Estimates from a network trained on simulations for possibly hypothetical materials

Nb3Ge5 [Immm]
functional: ML-r2SCAN
mean linear CTE at 300 K: 9.6 ×10⁻⁶ K⁻¹

Mn7Ni4Cr5 [P-43m]
functional: ML-r2SCAN, quasi-harmonic to first order
r²SCAN orientation-averaged coefficient of linear thermal expansion at 300 K: 14.1 ×10⁻⁶ K⁻¹

HfSn3O6 [P2/m]
functional: ML-r2SCAN, quasi-harmonic to first order
r²SCAN orientation-averaged coefficient of linear thermal expansion at 300 K: 5.9 ×10⁻⁶ K⁻¹

ScMnZn2Sn3B [Pnma]
functional: ML-r2SCAN, quasi-harmonic to first order
r²SCAN orientation-averaged coefficient of linear thermal expansion at 300 K: 15.5 ×10⁻⁶ K⁻¹

Mn7CuPd16 [Pnnm]
functional: ML-r2SCAN, quasi-harmonic to first order
r²SCAN orientation-averaged coefficient of linear thermal expansion at 300 K: 12.9 ×10⁻⁶ K⁻¹

Fe3Co2RhSe8 [C2/m]
functional: ML-r2SCAN, quasi-harmonic to first order
r²SCAN orientation-averaged coefficient of linear thermal expansion at 300 K: 11.1 ×10⁻⁶ K⁻¹

SrLaCuO2(BO3) [P1]
functional: ML-r2SCAN, quasi-harmonic to first order
r²SCAN orientation-averaged coefficient of linear thermal expansion at 300 K: 11.3 ×10⁻⁶ K⁻¹

ThTaNi2Ge4 [P6_3/mmc]
functional: ML-r2SCAN
mean linear CTE at 300 K: 9.9 ×10⁻⁶ K⁻¹

HfS3O6 [R-3]
functional: ML-r2SCAN, quasi-harmonic to first order
r²SCAN orientation-averaged coefficient of linear thermal expansion at 300 K: 13.9 ×10⁻⁶ K⁻¹

Ti2MoIn [P4/mmm]
functional: ML-r2SCAN
mean linear CTE at 300 K: 8.2 ×10⁻⁶ K⁻¹

Zr5PtPb2 [P-6m2]
functional: ML-r2SCAN, quasi-harmonic to first order
r²SCAN orientation-averaged coefficient of linear thermal expansion at 300 K: 9.2 ×10⁻⁶ K⁻¹

Ti21Cr3GaRh7 [Pnma]
functional: ML-r2SCAN, quasi-harmonic to first order
r²SCAN orientation-averaged coefficient of linear thermal expansion at 300 K: 8.2 ×10⁻⁶ K⁻¹

ordered Al8.5In4.5BP14 [Pca2_1]
functional: ML-r2SCAN
mean linear CTE at 300 K: 4.3 ×10⁻⁶ K⁻¹

CuOsO3 [Cmcm]
functional: ML-r2SCAN
mean linear CTE at 300 K: 5.5 ×10⁻⁶ K⁻¹

ordered AlAs0.8P0.2 [C2]
functional: ML-r2SCAN+rVV10
mean linear CTE at 300 K: 4.1 ×10⁻⁶ K⁻¹

Ca3P2O8 [I4_1/a]
functional: ML-r2SCAN, quasi-harmonic to first order
r²SCAN orientation-averaged coefficient of linear thermal expansion at 300 K: 13.0 ×10⁻⁶ K⁻¹

CoO2 [Pnma]
functional: ML-r2SCAN, quasi-harmonic to first order
r²SCAN orientation-averaged coefficient of linear thermal expansion at 300 K: 6.0 ×10⁻⁶ K⁻¹

Gd2GeH [P63/mmc]
functional: ML-r2SCAN, quasi-harmonic to first order
r²SCAN orientation-averaged coefficient of linear thermal expansion at 300 K: 11.7 ×10⁻⁶ K⁻¹

NaSiBO4 [Cc]
functional: ML-r2SCAN+U
mean linear CTE at 300 K: 8.4 ×10⁻⁶ K⁻¹

MnH20C22N20O8 [Ibam]
functional: ML-r2SCAN, quasi-harmonic to first order
r²SCAN orientation-averaged coefficient of linear thermal expansion at 300 K: 17.7 ×10⁻⁶ K⁻¹

Ta2O5 [C2/c]
functional: ML-r2SCAN, quasi-harmonic to first order
r²SCAN orientation-averaged coefficient of linear thermal expansion at 300 K: 3.2 ×10⁻⁶ K⁻¹

Sr2MoO5 [Pna2_1]
functional: ML-r2SCAN
mean linear CTE at 300 K: 13.1 ×10⁻⁶ K⁻¹

Sc2NbGa3 [Cmmm]
functional: ML-r2SCAN
mean linear CTE at 300 K: 11.3 ×10⁻⁶ K⁻¹

Mg15Mn2Be3S20 [C2/c]
functional: ML-r2SCAN+rVV10, quasi-harmonic to first order
r²SCAN orientation-averaged coefficient of linear thermal expansion at 300 K: 12.8 ×10⁻⁶ K⁻¹

SrAlB5C2O6 [P4122]
functional: ML-r2SCAN, quasi-harmonic to first order
r²SCAN orientation-averaged coefficient of linear thermal expansion at 300 K: 3.4 ×10⁻⁶ K⁻¹

ordered Cd0.75Zn0.25S [P-43m]
functional: ML-r2SCAN
mean linear CTE at 300 K: 5.2 ×10⁻⁶ K⁻¹

SrCa3Ir8C3N [P4/mmm]
functional: ML-r2SCAN, quasi-harmonic to first order
r²SCAN orientation-averaged coefficient of linear thermal expansion at 300 K: 7.8 ×10⁻⁶ K⁻¹

TeSiAs2 [I-42d]
functional: ML-r2SCAN
mean linear CTE at 300 K: 8.2 ×10⁻⁶ K⁻¹

SrAl2GeO7 [I41/a]
functional: ML-r2SCAN, quasi-harmonic to first order
r²SCAN orientation-averaged coefficient of linear thermal expansion at 300 K: 3.8 ×10⁻⁶ K⁻¹

LaMgCo4 [P-1]
functional: ML-r2SCAN, quasi-harmonic to first order
r²SCAN orientation-averaged coefficient of linear thermal expansion at 300 K: 14.0 ×10⁻⁶ K⁻¹

NaSr3SbO6 [R-3c]
functional: ML-r2SCAN, quasi-harmonic to first order
r²SCAN orientation-averaged coefficient of linear thermal expansion at 300 K: 12.6 ×10⁻⁶ K⁻¹

C10H18N2O6 [Pm]
functional: ML-r2SCAN, quasi-harmonic to first order
r²SCAN orientation-averaged coefficient of linear thermal expansion at 300 K: 22.5 ×10⁻⁶ K⁻¹